Estimates for ideal, clean interfaces

Crystal	Method	Remark	W_sep [J m-2]
Fm-3m AcH2(110) on P4132 Ta3Al2C(110)	ML-predicted r2SCAN+rVV10	-	1.97
hexagonal CdSe (10-10) with a W (110) (Im-3m) overlayer	ML-predicted r2SCAN+rVV10	this method failed a lab check: work of separation	1.78
R-3m Bi3Se4(0001) on P63/mcm Ti5Si3(0001)	ML-predicted r2SCAN+rVV10	-	3.01
P63/mmc Mg(0001) on Pm-3m TmAu(111)	ML-predicted r2SCAN+rVV10	-	1.77
monoclinic ZrO2 (11-1) with a hexagonal Pd2Ge (10-10) overlayer	ML-predicted r2SCAN+rVV10	this method failed a lab check: work of separation	1.14
orthorhombic GeF2 (101) with a rhombohedral CdCl2 (0001) overlayer	ML-predicted r2SCAN+rVV10	-	0.15
Fm-3m Pd(110) on Fm-3m LaSb(100)	ML-predicted r2SCAN+rVV10	-	2.75
tetragonal AlInP2 (100) [zincblende (110)] with a hexagonal MgMoN2 (10-12) overlayer	ML-predicted r2SCAN+rVV10	-	1.68
cubic ZnS (110) with a cubic VRh3 (111) overlayer	ML-predicted r2SCAN+rVV10	this method failed a lab check: work of separation	1.93
Im-3m Nb(110) on C2/c Ta2O5(111)	ML-predicted r2SCAN+rVV10	this method failed a lab check: work of separation	2.41
cubic SrCl2 (110) with a cubic Li (110) overlayer	ML-predicted r2SCAN+rVV10	this method failed a lab check: work of separation	0.46
orthorhombic HfSi2 (010) with a cubic VTc (110) overlayer	ML-predicted r2SCAN+rVV10	-	4.83
cubic BeTe (110) with a hexagonal PbI2 (0001) [4H polytype] overlayer	ML-predicted r2SCAN+rVV10	-	0.16
tetragonal Ba3In2O6 (001) with a tetragonal Mo5Si3 (100) overlayer	ML-predicted r2SCAN+rVV10	this method failed a lab check: work of separation	2.39
trigonal Mg4Ta2O9 (0001) with a cubic Ag (111) overlayer	ML-predicted r2SCAN+rVV10	this method failed a lab check: work of separation	0.8
orthorhombic RuAs2 (001) with a cubic KTaO3 (110) overlayer	ML-predicted r2SCAN+rVV10	-	1.06